Neural-network predictions for possibly hypothetical materials:

Zr6Sn2P [P-62m] by ML-r2SCAN -> modulus of rigidity 62 GPa
ordered Mg0.5Cd0.5Se0.5S0.5 [P3m1] by ML-r2SCAN+rVV10 (remark: without LO-TO splitting) -> highest Γ-point phonon frequency 322 cm⁻¹